Learned estimates of DFT results for known or invented materials (not first-principles results)

hexagonal Os3PaB (space group P6_3/mmc, no. 194); ML-r²SCAN+rVV10; total density of states (TDOS) at E_F 0.49 per eV per atom
hexagonal Sc4MnTa (space group P6/mmm, no. 191); ML-r2SCAN; interband imaginary permittivity ε″ at 0.5 eV 48
orthorhombic GaNi5 (space group Cmcm, no. 63); ML-PBEsol; largest local moment 0.4 μ_B
C15H11IO2S (space group P-1); ML-r²SCAN+rVV10 shifted to the HSE06 gap; Abbe value 15